Estimated by a model fitted to DFT

Calculations on As migration by the vacancy mechanism in ZrO2 in P21/c (monoclinic, on O's site, paired with a vacancy of O, charge -1) with surrogate DFT-r2SCAN yield a migration barrier of 2.91 eV.
With ML-estimated DFT-HSE06, we obtain for Ag_i diffusion in Ge (germanium) (net charge 0) a migration barrier of 0.3 eV.
Calculations on W_i diffusion in GeO2 (germanium dioxide) in P3121 (α-quartz, triply positive) with estimated DFT-HSE06 yield a migration barrier of 1.47 eV.
Calculations on Ge migration by the interstitial mechanism in CdTe in F-43m (zinc-blende, charge 0) with ML-DFT-r2SCAN yield a migration barrier of 0.5 eV.